These calculated values have been blurred a little, so none is exact

## Y2O3 [Ia-3], As migration by the interstitial mechanism, bixbyite, charge +3
approximate r2SCAN results
migration barrier (in all three dimensions): 1.98 eV

## Al2O3, interstitial Ta atoms, q = +5, θ-phase
approximate HSE06 results
remark: r2SCAN's barrier changed by +0.77 eV from the smaller supercell to the larger, so it may not be converged in the cell's size; In r2SCAN a form with the displaced host atom further from the guest, or the host further rearranged, lies up to 0.3 eV below the lowest compact form; The r2SCAN search in 240 sites also met a path whose top is at only about 2.1 eV
hopping barrier for long-range diffusion (along [0 1 0]): 2.54 eV

## GeO2 [P42/mnm], diffusing Li interstitials carrying total charge +1, rutile
approximate r2SCAN results
activation energy for migration (along [0 0 1]): 0.18 eV

## bcc Nb, mobile interstitial C
approximate r2SCAN results
migration barrier (in all three dimensions): 1.21 eV

## hexagonal La2O3, interstitially diffusing Au carrying total charge -1
approximate r2SCAN results
remark: In r2SCAN a form with the displaced host atom further from the guest, or the host further rearranged, lies up to 0.2 eV below the lowest compact form
energy barrier for diffusion (excluding formation) (within the (0 0 1) plane): 1.06 eV

## InP, Sc_In-V_In pair in charge state -3, zinc-blende
approximate r2SCAN results
energy barrier for diffusion (excluding formation) (in all three dimensions): 1.77 eV

## MoS2 [P63/mmc], Sn(i) with charge 0, bulk 2H, unpaired electrons: 2
approximate r2SCAN results
remark: r2SCAN's barrier changed by -0.24 eV from the smaller supercell to the larger, so it may not be converged in the cell's size; In r2SCAN, at the lowest form, 2.0 electrons are in levels that lie above the host's conduction edge or under 0.15 eV below it, so they may be the host's, and the defect may not hold this charge there; In r2SCAN, at the highest saddle, 1.0 electrons are in levels that lie above the host's conduction edge or under 0.15 eV below it, so they may be the host's, and the defect may not hold this charge there; If the spin changes on the way, to 0 unpaired electrons, the barrier in r2SCAN could be as low as 0.82 eV
rate-limiting migration barrier (within the (0 0 1) plane): 1.33 eV

## HfO2, diffusing Ta interstitials with charge +2, polar orthorhombic, unpaired electrons: 1
approximate r2SCAN results
remark: r2SCAN's barrier changed by +0.33 eV from the smaller supercell to the larger, so it may not be converged in the cell's size
migration energy (along [0 0 1]): 2.19 eV

## Si, Si-site N with an adjacent Si vacancy carrying total charge -1, diamond-cubic, unpaired electrons: 2
approximate r2SCAN results
migration barrier (in all three dimensions): 2.88 eV

## Cu, mobile interstitial O, fcc
approximate r2SCAN results
long-range migration barrier (in all three dimensions): 0.71 eV

## Ge [Fd-3m], Na migration by the interstitial mechanism, diamond-cubic, charge +1
approximate r2SCAN results
migration barrier (in all three dimensions): 0.45 eV

## BN [F-43m], Zn interstitial in charge state 0, zinc-blende
approximate r2SCAN results
remark: At the highest saddle the closed shell isn't the lowest electronic state
migration energy (in all three dimensions): 4.46 eV

## SnO, interstitially diffusing Si carrying total charge +2, tetragonal
approximate HSE06 results
remark: r2SCAN's barrier changed by +0.76 eV from the smaller supercell to the larger, so it may not be converged in the cell's size; The r2SCAN search in 216 sites also met a path whose top is at only about 1.3 eV
long-range migration barrier (within the (0 0 1) plane): 2.05 eV

## zinc-blende GaSb, Si(Ga) diffusing via V(Ga) carrying total charge -2
approximate HSE06 results
hopping barrier for long-range diffusion (in all three dimensions): 2.1 eV

## SnO2 [P42/mnm], +1 state of diffusing Cu interstitials, rutile
approximate r2SCAN results
energy barrier for diffusion (excluding formation) (along [0 0 1]): 0.03 eV

## TiO2, substitutional Ta on the Ti sublattice diffusing with a Ti vacancy carrying total charge -3, rutile
approximate HSE06 results
rate-limiting migration barrier (along [0 0 1]): 2.48 eV